Neural-network predictions for real and hypothetical materials:

cubic Na2S(110)/chalcopyrite CuAlTe2(110) stack, coincidence cell 2
functional: ML-r2SCAN+rVV10
remark: this method failed a lab check
work of separation: 0.88 J/m²

trigonal CaCd2P2(0001)/tetragonal BaTe3(001) stack
functional: ML-r2SCAN+rVV10
remark: this method failed a lab check
work of separation: 0.42 J/m²